A fitted model's guesses for possibly hypothetical materials (not first-principles results):

Task: estimate the ML-DFT (r2SCAN) result for the (110) surface of KGa3Co2N3 (P4/mbm).
Answer: surface energy per unit area 0.63 J/m^2

Q: What does ML-r2SCAN+rVV10 give for non-crystalline 75.4La2O3·24.6PbO (remark: a learned potential made the glass)?
A: The Young's modulus E is 67 GPa.

Q: What does ML-DFT (r2SCAN) give for BaHgPF (P4/nmm) (temperature: 300)?
A: The direction-averaged phonon thermal conductivity of the isotopically pure crystal at 300 K from the Boltzmann transport equation with r2SCAN is 2.57 W/m-K.

Q: What does ML-r2SCAN+rVV10 with HSE06 band edges give for a chalcopyrite CaGeN2(001)/trigonal SrMg2Bi2(0001) stack?
A: The valence band lineup (CaGeN2 measured from SrMg2Bi2) is -1.84 eV.